| Compound | Space group | Functional | Direct absorption edge (α = 1 μm⁻¹) [eV] |
|---|---|---|---|
| CdAlF$_{5}$ | P1, no. 1 | ML-r²SCAN+U shifted to the HSE06 gap | 7.25 |
| PuNi$_{4}$O$_{8}$ | R$\bar{3}$m, no. 166 | ML-r²SCAN+U shifted to the HSE06 gap | 1.49 |
| Sn2Pb2Te3 | C2/m | ML-r²SCAN shifted to the HSE06 gap+SOC | 0.44 |
| Rb3CsCu2P2 | Pm | ML-r²SCAN+rVV10 shifted to the HSE06 gap | 1.92 |
| CaScAsO | Pmma, no. 51 | ML-r²SCAN shifted to the HSE06 gap | 1.11 |
| Rb$_{3}$K$_{2}$InBr$_{6}$ | P$\bar{1}$, no. 2 | ML-r²SCAN+rVV10 shifted to the HSE06 gap | 4.13 |
| C$_{12}$H$_{16}$OS$_{2}$ | P$\bar{1}$, no. 2 | ML-r²SCAN+rVV10 shifted to the HSE06 gap | 3.29 |
| YIn$_{3}$S$_{6}$ | R3, no. 146 | ML-r²SCAN shifted to the HSE06 gap+SOC | 2.16 |
| Ba$_{3}$Ca$_{4}$Th$_{2}$Fe$_{2}$Ge$_{2}$O$_{18}$ | P$\bar{1}$, no. 2 | ML-r²SCAN+U shifted to the HSE06 gap | 4.27 |
| C6H4Br6O8Sn3 | C2/c | ML-r²SCAN+rVV10 shifted to the HSE06 gap | 4.17 |
| Ba$_{2}$Mg$_{2}$Sb$_{2}$O | P6$_{3}$/mmc, no. 194 | ML-r²SCAN+rVV10 shifted to the HSE06 gap | 2.11 |
| Cs2RbK3Br6 | C2/m, monoclinic | ML-r²SCAN+rVV10 shifted to the HSE06 gap | 5.62 |
| BaBeAg$_{2}$As$_{2}$ | P$\bar{3}$m1, no. 164 | ML-r²SCAN+rVV10 shifted to the HSE06 gap | 0.85 |
| ordered Rb$_{0.5}$K$_{0.5}$NaS | P4mm, no. 99 | ML-r²SCAN+rVV10 shifted to the HSE06 gap | 3.60 |
| C14H12Fe2N2O6 | P21/c | ML-r²SCAN+rVV10 shifted to the HSE06 gap | 3.14 |
| Hf$_{2}$Zr$_{7}$Sc$_{12}$O$_{36}$ | Pnma, no. 62 | ML-r²SCAN shifted to the HSE06 gap | 5.65 |
| Sr$_{9}$Al$_{3}$B$_{8}$As$_{15}$P$_{2}$ | Pnma, no. 62 | ML-r²SCAN shifted to the HSE06 gap | 2.03 |
| K2LiRhCl6 | P-3m1 | ML-r²SCAN+rVV10 shifted to the HSE06 gap | 3.65 |
| Cs3LiCe2Se6 | C2/m | ML-r²SCAN+rVV10 shifted to the HSE06 gap | 2.09 |
| Li$_{2}$NpSnCl$_{8}$ | P$\bar{1}$, no. 2 | ML-r²SCAN+rVV10 shifted to the HSE06 gap | 2.39 |
| ordered Cs$_{2.5}$Rb$_{2.5}$TlF$_{6}$ | I4/m, no. 87 | ML-r²SCAN shifted to the HSE06 gap | 5.61 |
| RbNbO3 | Pna21 | ML-r²SCAN shifted to the HSE06 gap | 4.63 |
| layered trirutile LiNbMoO$_{6}$ | - | ML-r²SCAN shifted to the HSE06 gap | 3.78 |
| BaAgO$_{4}$ | P2$_{1}$2$_{1}$2$_{1}$, no. 19 | ML-r²SCAN+rVV10 shifted to the HSE06 gap | 1.90 |
| K3Y2AcS6 | C2/m | ML-r²SCAN+rVV10 shifted to the HSE06 gap | 3.92 |
| CaSiN$_{2}$ | Pna2$_{1}$, no. 33 | ML-r²SCAN shifted to the HSE06 gap | 5.12 |
| Ag$_{2}$TeCl$_{6}$ | P$\bar{3}$1m, no. 162 | ML-r²SCAN shifted to the HSE06 gap+SOC | 2.85 |
| Ge$_{22}$H$_{18}$Br$_{4}$O$_{4}$ | C2/m, no. 12 | ML-r²SCAN+rVV10 shifted to the HSE06 gap | 1.41 |
| Ba$_{3}$MoN$_{4}$ | Pmn2$_{1}$, no. 31 | ML-r²SCAN shifted to the HSE06 gap | 2.87 |
| KLiBeH$_{4}$ | P6$_{3}$, no. 173 | ML-r²SCAN shifted to the HSE06 gap | 6.24 |
| InCrGeF6 | P3m1 | ML-r²SCAN+rVV10 shifted to the HSE06 gap | 3.73 |
| Cd$_{3}$PF$_{2}$Cl | Pm, no. 6 | ML-r²SCAN+rVV10 shifted to the HSE06 gap | 2.24 |